These calculated values have been blurred a little, so none is exact

When the Ca_Al-Ca_Al pair in sapphire (Al2O3) is calculated with approximate HSE06, the ε(-1/-2) referenced to the valence band edge is 2.87 eV.
We ran approximate HSE06 on beryllium replacing a gallium atom paired with phosphorus replacing a nitrogen atom in α-GaN (remark: Be_Ga–P_N can rearrange into a lower defect) and found that its binding energy of the neutral pair is 1.08 eV.
When Zr on the Al sublattice adjacent to a vacancy on the N sublattice in wurtzite AlN is calculated with approximate HSE06, the +3/+2 level relative to the VBM is 0.82 eV.
We ran approximate r2SCAN on Cu(i) in the 0 charge state in wurtzite BeO (unpaired electrons: 1) and found that its migration barrier (within the (0 0 1) plane) is 0.81 eV.
When interstitial Mo atoms, q = +2 in cuprite Cu2O is calculated with approximate HSE06 (remark: The search reached its limit of time before it had tried every likely hop, so a lower path is likelier than usual), the migration energy (in all three dimensions) is 0.92 eV.
We ran approximate r2SCAN on Ta(i) in the +5 charge state in quartz-type GeO2 (remark: r2SCAN's barrier changed by +0.38 eV from the smaller supercell to the larger, so it may not be converged in the cell's size) and found that its long-range migration barrier (in all three dimensions) is 1.73 eV.
When a N_O substitution next to Sr substituting for Hf in polar orthorhombic HfO2 is calculated with approximate HSE06, the ε(+2/+1) above the valence band maximum is 0.72 eV.
When one Nb atom in place of a host Zr atom with Si occupying one Zr site as its nearest neighbour in monoclinic ZrO2 (P21/c) is calculated with approximate HSE06 (remark: some electrons of Nb_Zr–Si_Zr(-2) may be the host's own), the transition level above valence band (-2/-3) is 5.09 eV.
We ran approximate HSE06 on Si occupying one As site directly beside a single In atom replacing Ga in zinc-blende GaAs (F-43m) (remark: In_Ga–Si_As(0) may not be converged) and found that its binding energy associated with In_Ga(0) + Si_As(-1) + h⁺ → In_Ga–Si_As(0) is -0.01 eV.
When the +2 state of interstitial Mo atoms in Si2N2O (Cmc21) (orthorhombic, unpaired electrons: 4) is calculated with approximate r2SCAN, the rate-limiting migration barrier (along [0 0 1]) is 1 eV.
We ran approximate HSE06 on P on Si's site next to a vacancy of Si in beta-Si3N4 (remark: the host may rearrange around P_Si–v_Si(0); P_Si–v_Si can rearrange into a lower defect; v_Si can rearrange into a lower defect) and found that its binding energy of the 0 complex is 1.63 eV.
We ran approximate HSE06 on the Mo vacancy paired with an extra, interstitial H atom in 2H-MoS2 (P63/mmc) and found that its binding energy (positive if they attract) (v_Mo(-1) + H_i(+1) → v_Mo–H_i(0)) is 1.3 eV.
When the N_O-Y_Hf pair in HfZrO4 (Pc) (an ordered alloy) is calculated with approximate HSE06, the binding energy for N_O(+1) + Y_Hf(-1) → N_O–Y_Hf(0) is 0.59 eV.
We ran approximate HSE06 on the F_O-V_La pair in hexagonal La2O3 (remark: the host may rearrange around F_O–v_La(+1); the host may rearrange around F_O–v_La(0); F_O–v_La can rearrange into a lower defect) and found that its +1/0 level below the conduction band minimum is 3.68 eV.
When Mg occupying one Si site directly beside the Si vacancy in 4H-SiC (P63mc) is calculated with approximate HSE06 (remark: Mg_Si–v_Si(+2) can rearrange into a lower defect; Mg_Si–v_Si can rearrange into a lower defect; at or just beyond a band edge in HSE06), the +2/+1 ionization level above the VBM is 0.13 eV.
We ran approximate DFT (r2SCAN) on vanadium hopping between interstitial positions in GaSb (gallium antimonide) (+2 charge state, unpaired electrons: 3) and found that its migration barrier (in all three dimensions) is 1.14 eV.
When Sc(Sn) diffusing via V(Sn) carrying total charge -5 in SnO2 (P42/mnm) (rutile) is calculated with approximate r2SCAN (remark: r2SCAN's barrier changed by -0.33 eV from the smaller supercell to the larger, so it may not be converged in the cell's size; The guest and the vacancy have formal charges of one sign, so they may repel, and be kept together only by the definition), the migration barrier (in all three dimensions) is 2.18 eV.
When migration of interstitial Be in ZnSe (F-43m) (zinc-blende, charge +2) is calculated with approximate HSE06, the energy barrier for diffusion (excluding formation) (in all three dimensions) is 0.91 eV.
When germanium on the silicon site next to a fluorine interstitial in silicon is calculated with approximate HSE06, the binding energy with pair and constituents neutral is 0.06 eV.
We ran approximate HSE06 on substitutional Mg on the Ti site paired with the Mg_Ti substitutional defect at nearest-neighbour distance in anatase (TiO2) (remark: the host may rearrange around Mg_Ti–Mg_Ti(-1)) and found that its binding energy (positive if they attract) (Mg_Ti(-1) + Mg_Ti(0) → Mg_Ti–Mg_Ti(-1)) is 1.09 eV.
When N at an O site beside N at an O site in HfSiO4 (I41/amd) is calculated with approximate HSE06, the energy released by the reaction N_O(-1) + N_O(-1) → N_O–N_O(-2) is -0.56 eV.
When Si on Al's site next to a vacancy of Al in rhombohedral LaAlO3 is calculated with approximate HSE06 (remark: the host may rearrange around Si_Al–v_Al(0)), the binding energy, neutral complex from neutral partners is 5.12 eV.
We ran approximate HSE06 on substitutional N on the O site immediately neighbouring the Si-on-Ga substitution in InGaZnO4 (P2/m) (an ordered alloy) and found that its energy released by the reaction N_O(-1) + Si_Ga(+1) → N_O–Si_Ga(0) is 1.09 eV.
We ran approximate r2SCAN on Ge_Si with a neighbouring V_Si in NiSi (orthorhombic) and found that its long-range migration barrier (along [0 1 0]) is 1.39 eV.
When Si on B's site next to interstitial H in BN (F-43m) is calculated with approximate HSE06, the location of ε(+2/0) above the valence band edge is 2.66 eV.
When a vacancy left by a missing W atom immediately neighbouring P on the Se sublattice in bulk 2H-WSe2 is calculated with approximate HSE06 (remark: P_Se–v_W(+1) can rearrange into a lower defect; P_Se–v_W(0) can rearrange into a lower defect; P_Se–v_W can rearrange into a lower defect), the transition level above valence band (+1/0) is -0.3 eV.
When the +1 state of interstitially diffusing Al in C (diamond-cubic) is calculated with approximate r2SCAN, the long-range migration barrier (in all three dimensions) is 0.35 eV.
We ran approximate HSE06 on Al_int(+1) in InP (zinc-blende) and found that its migration barrier (in all three dimensions) is 0.98 eV.
We ran approximate HSE06 on Si on Sc's site next to Si on Sc's site in cubic Sc2O3 (Ia-3) and found that its energy released by the reaction Si_Sc(+1) + Si_Sc(+1) + h⁺ → Si_Sc–Si_Sc(+3) is 1.03 eV.
When a nearest-neighbor pair of an extra, interstitial Li atom and substitutional Li on the Zn sublattice in wurtzite ZnO (P63mc) is calculated with approximate HSE06 (remark: Li_Zn probably holds its hole too weakly here), the binding energy (positive if they attract) (Li_Zn(-1) + Li_i(+1) → Li_Zn–Li_i(0)) is 0.91 eV.
We ran approximate HSE06 on germanium in place of one silicon atom paired with a F_i interstitial in α-quartz SiO2 (remark: Ge_Si–F_i(+1) can rearrange into a lower defect; Ge_Si–F_i can rearrange into a lower defect) and found that its ε(+1/0) above the valence band maximum is 0.96 eV.
We ran approximate r2SCAN on interstitial Mo diffusion in SrTiO3 (I4/mcm) (tetragonal, charge +6) (remark: In r2SCAN a form with the displaced host atom further from the guest, or the host further rearranged, lies up to 0.1 eV below the lowest compact form) and found that its kinetic barrier to long-range diffusion (in all three dimensions) is 3.1 eV.